ML-r²SCAN+U+rVV10 shifted to the HSE06 gap gives Cs$_2$MoSCl$_5$ (I4mm, #107) an onset of direct absorption at 1 per μm of 2.60 eV.
ML-r²SCAN shifted to the HSE06 gap gives Ba$_3$Sr$_2$ZnIn$_2$Ge$_3$N$_{10}$ (I4, #79) an onset of direct absorption at 1 per μm of 2.71 eV.
ML-r²SCAN+rVV10 shifted to the HSE06 gap predicts that C$_{15}$H$_8$F$_5$NO$_3$ (P2$_1$, #4) has an onset of direct absorption at 1 per μm of 3.89 eV.
ML-r²SCAN shifted to the HSE06 gap gives Fr$_2$HClF$_8$ (Immm, #71) an onset of direct absorption at 1 per μm of 5.77 eV.